Estimated by a model fitted to DFT

ML-predicted r²SCAN+rVV10 gives PdCoO₂(0001) on a copper disulfide (100) substrate a work of separation per unit area of 3.15 J/m².
ML-predicted r²SCAN+rVV10 predicts that cadmium telluride (110) on an ε-GaSe(0001) substrate has a work of separation per unit area of 0.18 J/m².
ML-predicted r²SCAN+rVV10 gives ScRh₃(110) on an aluminum antimonide (110) substrate (remark: this method failed a lab check: work of separation) a work of separation per unit area of 2.9 J/m².
ML-predicted r²SCAN+rVV10 predicts that magnesium diboride (0001) on an iron monoboride (110) substrate has a work of separation per unit area of 4.32 J/m².